Machine-learning estimates, not calculations

1. monoclinic ZrO2 [P21/c], nearest-neighbor pair of Sn replacing a Zr atom and a Fe_Zr substitution: ML-predicted HSE06 (remark: shallow levels aren't counted) -1/-2 ionization level above the VBM 3.34 eV
2. rutile GeO2 [P42/mnm], substitutional Zn on the Ge site in the first coordination shell of a single C interstitial: surrogate HSE06 binding energy of the neutral pair 5.75 eV
3. antiferrodistortive SrTiO3, nearest-neighbor pair of a N_O substitution and an aluminum atom occupying a strontium site: ML-HSE06 pair binding energy (Al_Sr(+1) + N_O(+3) → Al_Sr–N_O(+4)) 0.79 eV
4. α-Al2O3, S on the O sublattice and F at a site normally held by O side by side: surrogate HSE06 binding energy (positive if they attract) (between neutral defects) 0.54 eV
5. diamond cubic Si [Fd-3m], Be_Si-W_Si complex: estimated HSE06 neutral-state association energy 3.64 eV
6. 4H-SiC, Au_C-Cr_i complex: ML-predicted HSE06 binding energy when E_F lies at the valence band's top 0.26 eV
7. wurtzite ZnO, complex of a Ga atom occupying a Zn site and a P atom occupying an O site: estimated HSE06 (remark: shallow levels aren't counted) location of ε(+1/0) above the valence band edge 0.78 eV
8. zinc-blende InP [F-43m], magnesium replacing an indium atom beside gallium replacing a phosphorus atom: estimated HSE06 binding energy in the neutral charge state 1.21 eV
9. β-Ga2O3, complex of substitutional Zr on the Ga site and the Te_O substitutional defect at nearest-neighbour separation: ML-HSE06 binding energy (positive if they attract) (Te_O(0) + Zr_Ga(+1) → Te_O–Zr_Ga(+1)) -0.23 eV
10. low quartz (SiO2), interstitial Cu atom immediately neighbouring As at a site normally held by Si: estimated HSE06 (remark: shallow levels aren't counted) transition level below conduction band (0/-2) 0.96 eV
11. cubic In2O3, first-neighbour pair formed by F at a site normally held by O and the Cl interstitial: ML-HSE06 binding energy of the neutral pair -0.25 eV
12. monoclinic HfO2, Sn replacing a Hf atom next to interstitial H: surrogate HSE06 stabilization energy of the pair in Sn_Hf(0) + H_i(+1) → Sn_Hf–H_i(+1) 0.1 eV
13. Sc2O3 [Ia-3], Cd migration by the vacancy mechanism, bixbyite, on Sc's site, paired with a vacancy of Sc, charge -3: ML-estimated HSE06 migration barrier 2.47 eV
14. wurtzite GaN, Ga_N-Be_i complex: ML-HSE06 (remark: shallow levels aren't counted) +2/+1 level relative to the VBM 1.37 eV
15. rutile TiO2 [P42/mnm], one Sc atom in place of a host Ti atom in the first coordination shell of interstitial Cu: surrogate HSE06 (remark: shallow levels aren't counted) ε(+2/+1) above the valence band maximum 0.37 eV
16. beta-Si3N4, Hf on Si's site next to Zr on Si's site: estimated HSE06 pair binding energy at total charge 0 0.03 eV
17. germanium, nearest-neighbor pair of Mn in place of one Ge atom and C in place of one Ge atom: estimated HSE06 binding energy for E_F pinned at the conduction band's bottom 0.49 eV
18. w-AlN, Mn occupying one Al site with C occupying one N site as its nearest neighbour: ML-HSE06 binding energy at E_F = the conduction band's bottom -0.81 eV
19. SiGe, ordered as zinc blende (the real alloy is random), one Cr atom in an interstitial position paired with N on the Si sublattice at nearest-neighbour distance: ML-HSE06 (remark: shallow levels aren't counted) position of the 0/-1 level above the VBM 1.05 eV
20. ZrSiO4 [I41/amd], W atom occupying a Si site beside a W_Si substitution: surrogate HSE06 (remark: shallow levels aren't counted) transition level above valence band (-2/-3) 6.35 eV
21. zinc-blende ZnSe, Ca occupying one Zn site in the first coordination shell of the Al-on-Zn substitution: estimated HSE06 binding energy (positive if they attract) (Fermi level at the valence band's top) 0.09 eV
22. HfZrO4 [Pc], P_Zr-Zn_Zr complex, an ordered alloy: surrogate HSE06 (remark: shallow levels aren't counted) 0/-1 level, VBM-referenced 1.17 eV
23. C [Fd-3m], W interstitial, q = +1, diamond-cubic: ML-estimated HSE06 kinetic barrier to long-range diffusion 3.24 eV
24. zinc-blende GaAs, complex of Be in place of one Ga atom and P replacing an As atom: ML-estimated HSE06 binding energy evaluated at the conduction band's bottom -0.01 eV